Values estimated by a neural network for known or invented materials (not simulated directly):

When ErBi on ZnTe (001) is calculated with ML-r2SCAN meta-GGA, the interfacial energy per unit area (γ_int) is -0.2 J/m². We ran ML-r2SCAN meta-GGA on PtGe on SiGe (110) and found that its interfacial energy per unit area (γ_int) is 0.5 J/m². We ran ML-r2SCAN meta-GGA on Zr6FeAl2 on AlGaAs2 (001) and found that its interfacial energy per unit area (γ_int) is -0.2 J/m². We ran ML-r2SCAN meta-GGA on TiZn2 on 4H-SiC (0001) and found that its interfacial energy per unit area (γ_int) is 1.1 J/m². When RuB2 on Ge (111) is calculated with ML-r2SCAN meta-GGA, the interfacial energy per unit area (γ_int) is 1.3 J/m². We ran ML-r2SCAN meta-GGA on NbAu2 on ZnSe (001) and found that its interfacial energy per unit area (γ_int) is 1.1 J/m². We ran ML-r2SCAN meta-GGA on NiP on Si(110) and found that its interfacial energy per unit area (γ_int) is 1.0 J/m². When ScAu on diamond(001) is calculated with ML-r2SCAN meta-GGA, the interfacial energy per unit area (γ_int) is 2.9 J/m². When Sc3RuC4 on CdTe (001) is calculated with ML-r2SCAN meta-GGA, the interfacial energy per unit area (γ_int) is -0.3 J/m². We ran ML-r2SCAN meta-GGA on La3Se4 on ZnTe (110) and found that its interfacial energy per unit area (γ_int) is 0.2 J/m². We ran ML-r2SCAN meta-GGA on Ti5Ge3 on diamond (111) and found that its interfacial energy per unit area (γ_int) is 3.0 J/m². When Zr3Au on BAs(001) is calculated with ML-r2SCAN meta-GGA, the interfacial energy per unit area (γ_int) is 0.0 J/m². When LaCu2 on GaN(000-1) is calculated with ML-r2SCAN meta-GGA, the interfacial energy per unit area (γ_int) is 0.4 J/m². We ran ML-r2SCAN meta-GGA on TiPt8 on AlGaN2(000-1) and found that its interfacial energy per unit area (γ_int) is 1.1 J/m². We ran ML-r2SCAN meta-GGA on ErGa2 on ZnO (000-1) and found that its interfacial energy per unit area (γ_int) is -3.2 J/m². We ran ML-r2SCAN meta-GGA on PdCoO2 on InAlP2 (001) and found that its interfacial energy per unit area (γ_int) is -3.0 J/m².